Calculated results with some random noise added

approximate HSE06 gives a Ga_Al substitution next to a Zr_Al substitution in corundum (Al2O3) (remark: some electrons of Ga_Al–Zr_Al(-2) may be the host's own; some electrons of Ga_Al(-2) may be the host's own) a binding energy (positive if they attract) (Ga_Al(-2) + Zr_Al(0) → Ga_Al–Zr_Al(-2)) of 1.19 eV. approximate r2SCAN gives B on interstitial sites [+3] in HfO2 (polar orthorhombic) a long-range migration barrier (along [0 0 1]) of 0.98 eV.